Estimates from a network trained on simulations for possibly hypothetical materials (not simulated directly):

Compound	Symmetry	System	Method	Remark	Result
Ru3Sr5F	I4/mcm	-	ML-r2SCAN	-	bulk modulus B 41 GPa
a-Ga43Te57	-	-	an ML model of a learned potential	-	density ρ 5.1 g/cm³
ScTlGeSe3	P2_1/m	-	ML-HSE06	-	estimated E_g 1.1 eV
Ni4ScGe2	P4_2/mnm	-	ML-r²SCAN, quasi-harmonic to first order	-	average linear CTE at room temperature (r2SCAN) 12 ppm/°C
GaSiHSe	Pnma	-	ML-r2SCAN	-	elastic shear modulus 16 GPa
Nb31AgN32	Pm-3m	-	ML-r2SCAN	-	bulk modulus B 320 GPa
GaHf2SbO8	Immm	-	ML-r2SCAN	-	static k value 19
Y6TeO12	R-3	P_O, in the growth limit that most favours this defect	ML-r²SCAN with HSE06 band edges	further charges may be stable	formation energy ΔE_f with the Fermi level at the center of the bandgap 6.8 eV
ordered NdTe0.5Se0.5 (0001)	R3m	-	ML-r2SCAN	-	electron work function 4.4 eV
monolayer arsenene/Tl(10-10) interface	-	-	ML-r²SCAN+rVV10 with HSE06 band edges	this method failed a lab check	φ_Bn 0.5 eV
ordered In1.5Ga0.5O3	R-3	Cl_O	ML-HSE06	further charges may be stable	donor level (+/0) above E_v 3.0 eV
a-Si0.74Mg0.26OxNy (N/(N+O) = 0.24)	-	-	ML-r2SCAN	a learned potential made the glass	E_form -2.4 eV atom⁻¹
interface of In0.5625Ga0.4375As0.6875Sb0.3125 with AlSb0.875As0.125 on a (001) GaSb substrate	-	-	ML-HSE06+SOC	this method failed a lab check	VBM of In0.5625Ga0.4375As0.6875Sb0.3125 relative to AlAs0.125Sb0.875 0.2 eV
a-Ge7S56Sb16Ta21	-	-	ML-r²SCAN+rVV10	a learned potential made the glass	E-modulus 35 GPa
La2SrO4 (100)	Pnma	from the bulk band edges	ML-r2SCAN	-	valence band maximum below the vacuum level 4.0 eV
NiCo4GaTiZr	C2	-	ML-r2SCAN	-	Drude plasma energy ħΩ_p 2.7 eV